ML-r2SCAN+U gives monoclinic magnesium vanadium oxide (Mg9V16O25) (space group C2/m) an estimated band gap of 2.11 eV. ML-r2SCAN+rVV10 gives monoclinic Ag2BaSiSe2S2 (space group C2) an estimated band gap of 0.98 eV. ML-r²SCAN gives trigonal KAg3MnC6N6 (space group P312) an estimated band gap of 2.15 eV. ML-r2SCAN+rVV10 predicts that cubic CoLiC4O4 (space group P-43m) has an estimated band gap of 4.49 eV.